Approximate values: calculated results with some random noise added.

At the approximate HSE06 level, the max. E_TS over solute jumps for diffusion of tellurium-site selenium via tellurium vacancies in zinc-blende ZnTe (neutral charge state) is 2.07 eV.
The value we adopt for the approximate dielectric-dependent hybrid + SOC band offset VBM(first layer) − VBM(second layer) of the β-Al1.25In0.5Ga0.25O3/β-Al1.5In0.25Ga0.25O3 heterojunction, (010) orientation, at the in-plane lattice constant of β-Al1.5In0.25Ga0.25O3 (remark: this method failed a lab check: barrier for holes) is about 0.08 eV.
The value we adopt for the approximate r²SCAN vacancy formation energy of diffusion of copper-site germanium via copper vacancies in fcc copper is 0.79 eV.
Next is aluminum at the germanium position neighboring silicon at the germanium position (AlGe–SiGe) in alpha-quartz germanium dioxide (P3_121), where approximate HSE06 puts the acceptor level (0/−) above E_v at 1.96 eV.
The approximate r2SCAN+rVV10 with HSE06 band edges data give the band offset CBM(film) − CBM(substrate) for the rhombohedral BaGeF6(10-10)/tetragonal Zr3GeO8(001) heterointerface as 0.43 eV.
